Formula & Symmetry & Theory & Formation enthalpy [eV atom⁻¹] \\
\hline
Hf44 Li1 Ni90 & Cmmm & ML-r²SCAN & -0.49 \\
Sr2RuB18H18Br6 & P-3 & ML-r2SCAN+rVV10 & -0.51 \\